* B6 Hf1 Ni1 O18 Sr6(3-2-12) surface (R-3, rhombohedral): ML-r2SCAN meta-GGA ionization potential (IP) 5.13 eV
* Ba4TiS6 (Fdd2), (011) surface: ML-r²SCAN+rVV10 ionization potential (IP) 4.49 eV
* Mn1 O6 Sn2(3 1 0) surface (Pbcn, orthorhombic): ML-r²SCAN+U ionization potential (IP) 7.19 eV
* B1 Ga1 Mg2 O5(1 2 1) surface (Ima2, orthorhombic): ML-r2SCAN meta-GGA ionization potential (IP) 5.94 eV
* Mn9 O16 Sc2 Si1(0 1 0) surface (Cc, monoclinic): ML-r2SCAN meta-GGA ionization potential (IP) 4.35 eV
* As1 Cl6 Cs2 Tl1(1 1 -1) surface (P21/c, monoclinic): ML-r²SCAN+rVV10 ionization potential (IP) 5.58 eV
* Cs3NaPtTe (Pmc21), (010) surface: ML-r²SCAN+rVV10 ionization potential (IP) 2.52 eV
* Na4 O12 Zr5(11-22) surface (P-3, trigonal): ML-r²SCAN+rVV10 ionization potential (IP) 5.62 eV
* H27C34N3O4(1 2 1) surface (Pbcn, orthorhombic): ML-r2SCAN meta-GGA ionization potential (IP) 5.29 eV
* zinc hexafluorogermanate(01-12) surface (R-3, rhombohedral): ML-r²SCAN+U ionization potential (IP) 10.27 eV
* Be2 Hf7 O16(1 0 0) surface (Fm-3m, cubic): ML-r2SCAN meta-GGA ionization potential (IP) 6.45 eV
* Ag1 O5 Ti1 V1(1 1 0) surface (Pmn21, orthorhombic): ML-r2SCAN meta-GGA ionization potential (IP) 6.83 eV